Neural-network predictions (not first-principles results)

When monoclinic Al7 F30 K1 Si2 in C2/c, #15 is calculated with ML-r2SCAN meta-GGA, the electron polaron binding is 258 meV.
We ran ML-r2SCAN meta-GGA on monoclinic Ca1 Cr1 Mg2 N4 in P21/c, #14 and found that its electron polaron binding is 176 meV.
When K6CaSe4 in P63mc is calculated with ML-r2SCAN+rVV10 and r2SCAN, the electron polaron binding is 50 meV.
When LiMg2InS4 in I-42m is calculated with ML-r2SCAN meta-GGA, the electron polaron binding is 46 meV.
We ran ML-r2SCAN+rVV10 and r2SCAN on rhombohedral Sb2 Se6 Zn2 in R-3, #148 and found that its electron polaron binding is 11 meV.
When tetragonal Be2 Cd1 S5 Si1 in I41/a, #88 is calculated with ML-r2SCAN meta-GGA, the electron polaron binding is 46 meV.
When monoclinic Ca4 Ga2 O11 Si2 in C2, #5 is calculated with ML-r2SCAN meta-GGA, the electron polaron binding is 159 meV.
When tetragonal Cu1 Na5 O2 Se1 in P4/mmm, #123 is calculated with ML-r2SCAN meta-GGA, the electron polaron binding is 98 meV.
When Ba2CaIn2As4 in C2/m is calculated with ML-r2SCAN+rVV10 and r2SCAN, the electron polaron binding is 13 meV.
We ran ML-r2SCAN meta-GGA on monoclinic La1 S3 Zn1 in P21/c, #14 and found that its electron polaron binding is 64 meV.
We ran ML-r2SCAN meta-GGA on triclinic Co1 Hf1 O6 Sb1 in P-1, #2 and found that its electron polaron binding is 258 meV.
We ran ML-r2SCAN meta-GGA on K2ZrCl3F3 in Cmc21 and found that its electron polaron binding is 329 meV.